{"formula": "intermetallic Hf₃ZrRu₄", "sg": "Pmmm, No. 47", "xc": "ML-r2SCAN", "shear modulus μ [GPa]": 105}
{"formula": "La2Ag4InGa3", "sg": "P-4m2", "xc": "ML-r2SCAN", "shear modulus μ [GPa]": 26.9}
{"formula": "intermetallic YAl₅", "sg": "Cmmm, No. 65", "xc": "ML-r²SCAN+rVV10", "shear modulus μ [GPa]": 46.6}
{"formula": "intermetallic MgIn₇", "sg": "Fm3̄m, No. 225", "xc": "ML-r2SCAN", "shear modulus μ [GPa]": 6.6}
{"formula": "Hf₃Si₄N", "sg": "P6₃/mmc, No. 194", "xc": "ML-r2SCAN", "shear modulus μ [GPa]": 93}
{"formula": "Y8Al21Zn4Co14Cu2", "sg": "Pm", "xc": "ML-PBEsol", "shear modulus μ [GPa]": 61}
{"formula": "Sr₃Ho₂P₆H₁₂Cl₃O₁₉", "sg": "P1̄, No. 2", "xc": "ML-r²SCAN+rVV10", "shear modulus μ [GPa]": 20.6}
{"formula": "intermetallic Sr₅AgRu₆", "sg": "Immm, No. 71", "xc": "ML-r2SCAN", "shear modulus μ [GPa]": 24.9}
{"formula": "HfP32Si31", "sg": "P-43m", "xc": "ML-r2SCAN", "shear modulus μ [GPa]": 51}
{"formula": "La₃Fe₄Ni₉SnGe₄Pd₂", "sg": "Immm, No. 71", "xc": "ML-r2SCAN", "shear modulus μ [GPa]": 47.7}
{"formula": "strontium mercury phosphide (SrHg₂P₂)", "sg": "P6̄, No. 174", "xc": "ML-r²SCAN+rVV10", "shear modulus μ [GPa]": 28.6}
{"formula": "ytterbium lanthanum oxide (Yb₃La₅O₁₂)", "sg": "Pmna, No. 53", "xc": "ML-r2SCAN", "shear modulus μ [GPa]": 56}
{"formula": "scandium vanadium oxide (ScV₃O₈)", "sg": "P1̄, No. 2", "xc": "ML-r²SCAN+U", "shear modulus μ [GPa]": 64}
{"formula": "Sc9Ru4Ga3", "sg": "P4/mmm", "xc": "ML-r2SCAN", "shear modulus μ [GPa]": 53}
{"formula": "MnGe₂O₆", "sg": "P4₂/mnm, No. 136", "xc": "ML-r²SCAN+U", "shear modulus μ [GPa]": 144}
{"formula": "intermetallic NiAuAl₂", "sg": "P4/mmm, No. 123", "xc": "ML-r2SCAN", "shear modulus μ [GPa]": 51}
{"formula": "Ca3SrN2F2", "sg": "Cm", "xc": "ML-r2SCAN", "shear modulus μ [GPa]": 39.7}
{"formula": "Cu6NbO8", "sg": "I422", "xc": "ML-r2SCAN", "shear modulus μ [GPa]": 31.4}
{"formula": "Ag₃Po₂", "sg": "Pmma, No. 51", "xc": "ML-r2SCAN", "shear modulus μ [GPa]": 9.9}
{"formula": "NaPO₂", "sg": "C2/c, No. 15", "xc": "ML-r²SCAN+D4", "shear modulus μ [GPa]": 21.0}
{"formula": "TbRhSnN", "sg": "P4/nmm", "xc": "ML-r2SCAN", "shear modulus μ [GPa]": 50}
{"formula": "Cu₂ZnGeTe₂S₂", "sg": "Fmm2, No. 42", "xc": "ML-r2SCAN", "shear modulus μ [GPa]": 29.2}
{"formula": "magnesium scandium niobium nitride (Mg₂ScNbN₄)", "sg": "P2/m, No. 10", "xc": "ML-r2SCAN", "shear modulus μ [GPa]": 151}
{"formula": "intermetallic V₃NiRh₄", "sg": "Pmma, No. 51", "xc": "ML-r2SCAN", "shear modulus μ [GPa]": 106}
{"formula": "SiB₁₅C₄N", "sg": "C2/c, No. 15", "xc": "ML-r2SCAN", "shear modulus μ [GPa]": 221}
{"formula": "intermetallic Na₃Tc", "sg": "Pnma, No. 62", "xc": "ML-r2SCAN", "shear modulus μ [GPa]": 7.0}
{"formula": "nickel ruthenium zinc germanide (NiRuZnGe)", "sg": "F4̄3m, No. 216", "xc": "ML-r2SCAN", "shear modulus μ [GPa]": 47.0}
{"formula": "RbTaOCl₄", "sg": "C2, No. 5", "xc": "ML-r2SCAN", "shear modulus μ [GPa]": 9.6}
{"formula": "Cs₄CdMo₁₂Sb₆P₄", "sg": "R3̄, No. 148", "xc": "ML-r2SCAN", "shear modulus μ [GPa]": 20.5}
{"formula": "C6H4CaN2O5", "sg": "P21/c", "xc": "ML-r2SCAN", "shear modulus μ [GPa]": 14.9}
{"formula": "LiHf₄Tl₃Ga₄Br₂₄", "sg": "P4̄2m, No. 111", "xc": "ML-r²SCAN+rVV10", "shear modulus μ [GPa]": 7.0}
{"formula": "AgSi₂F₁₂", "sg": "P1̄, No. 2", "xc": "ML-r²SCAN+rVV10", "shear modulus μ [GPa]": 16.5}